Machine-learning estimates, not calculations

Formula  Symmetry  System  Theory  Remark  Result
monoclinic HfO2  P21/c  As on O's site next to interstitial N  ML-estimated HSE06  shallow levels aren't counted  (2-/4-) thermodynamic transition level above the valence band edge 4.02 eV
w-aluminium nitride  -  Na substitutional on Al neighboring a Ti substitutional on Al  ML-HSE06  shallow levels aren't counted  (+/0) thermodynamic transition level above the valence band edge 0.76 eV
C  Fd-3m  B on C's site next to interstitial H  ML-estimated HSE06  shallow levels aren't counted  (0/-) thermodynamic transition level above the valence band edge 3.82 eV